Neural-network predictions for real and hypothetical materials (not first-principles results):

With ML-r2SCAN, we obtain for Y5Ti5BiIr2Rh3 [R3m] a LSPR quality factor −ε′/ε″ (λ = 633 nm) of 0.0.
Calculations on AlZn8Au15 [Imm2, #44] with ML-r2SCAN yield a LSPR quality factor −ε′/ε″ (λ = 633 nm) of 1.3.
With ML-r2SCAN, we obtain for Ir5Zn [C2/m, #12] a LSPR quality factor −ε′/ε″ (λ = 633 nm) of 0.6.
Calculations on Pu3Cu4Sn4 [Immm] with ML-r2SCAN yield a LSPR quality factor −ε′/ε″ (λ = 633 nm) of 0.0.